Estimates, from a fitted model

Each compound, then its ML-estimated atomic volume [Å³]
LuAs4Rh6: 15.25
Bi18Ca21Zn4: 30.7
ZrIr2N: 13.30
Dy3AlZnSe7: 23.8
LaH4O3S2Cl3: 16.99
Cs2BeF4: 19.83
TiPbBr6: 31.9
H6PtTi6O2Cl2: 10.92
CsB9H5OBr5: 17.83
Ba2NbN3: 19.92
EuNd2MnS5: 22.4
Rb2Zr2O5: 17.08
K2TiSi3S9: 23.7
SrNd2ZnS5: 22.4
PbMnFeF7: 13.77
Sr2NdCu2GaO7: 13.10